Estimated by a model fitted to DFT

formula  system  functional  result
alpha-quartz SiO2  single Ag atom replacing Si with substitutional Ag on the Si site as its nearest neighbour  ML-HSE06  energy gain upon Ag_Si(-3) + Ag_Si(-2) → Ag_Si–Ag_Si(-5) -1.77 eV
monoclinic HfO2  nearest-neighbour configuration of C at an interstitial site and Nb substituting for Hf  ML-HSE06  binding energy (attraction positive) for Nb_Hf(0) + C_i(-2) → Nb_Hf–C_i(-2) 0.75 eV
bulk 2H-MoS2  complex of Ga replacing a Mo atom and Y in place of one Mo atom  surrogate HSE06  binding energy of the neutral pair 0.65 eV
Hf0.5Zr0.5O2 in hafnia's polar orthorhombic form, with Hf and Zr in alternate (001) planes  Ca-on-Hf substitution and La substituting for Hf side by side  ML-predicted HSE06  defect-pair binding energy for Ca_Hf(0) + La_Hf(+2) → Ca_Hf–La_Hf(+2) 0.63 eV